Rough figures, taken from calculations and perturbed at random.

The approximate r2SCAN+rVV10 prediction for the work of separation (WoS) of Li(110) [Im-3m] on a ScTe(10-11) [P63/mmc] substrate is about 1.01 J m⁻².
Estimated interfacial cleavage energy for a film of Sb(0001) on Sr-ended cubic perovskite-structured SrMoO3(001) (approximate r2SCAN+rVV10): about 0.76 J m⁻².
Using approximate r2SCAN+rVV10, we find that the work of separation (WoS) for Fm-3m MgO(100) on R-3m RbLuSe2(0001) is about 0.31 J m⁻².
Within approximate r2SCAN+rVV10, the work of separation (WoS) for Co2Si(100) [Pnma] on a Ni2B(211) [I4/mcm] substrate comes to about 4.99 J m⁻².
For Fm-3m Mg2Si(111) on P4/nmm WO3(001), the work of separation (WoS) expected from approximate r2SCAN+rVV10 is about 1.69 J m⁻².
With the approximate r2SCAN+rVV10 functional, the work of separation (WoS) for F-43m ScNiBi(110) on I41/a NbO2(100) works out to 1.2 J m⁻².
For the work of separation (WoS) for R-3m RbLaS2(0001) on P31c Si3N4(10-10), the approximate r2SCAN+rVV10 value is about 1.61 J m⁻².
The approximate r2SCAN+rVV10 number for the work of separation (WoS) of TiO2(100) [P42/mnm] on a FeSi(100) [P213] substrate is about 1.21 J m⁻².
For the interfacial cleavage energy of Rh(001) on CaWO4(001) (scheelite structure) (remark: this method failed a lab check: a work of adhesion's change between two substrates), approximate r2SCAN+rVV10 yields about 0.74 J m⁻².
Using approximate r2SCAN+rVV10, we find that the work of separation (WoS) for Cu2ZnSnSe4(100) [I-4] on a Ca3WO6(001) [P21/c] substrate is about 1.09 J m⁻².
As for Pm-3m Pd3Sn(110) on I-42d CuBSe2(101) (remark: this method failed a lab check: work of separation), the work of separation (WoS) with approximate r2SCAN+rVV10 comes out at 1.42 J m⁻².
Our approximate r2SCAN+rVV10 estimate of the interfacial cleavage energy for Au(111) on W-ended WC(0001) (tungsten carbide structure) is about 4.64 J m⁻².
With approximate r2SCAN+rVV10, the work of separation (WoS) for P3121 Se(10-10) on P63/mmc WSe2(0001) is about 0.7 J m⁻².
For C2/m CuAl(11-2) on P21/c SrBiO3(10-1) (remark: this method failed a lab check: work of separation), we find the approximate r2SCAN+rVV10 work of separation (WoS) to be 2.79 J m⁻².
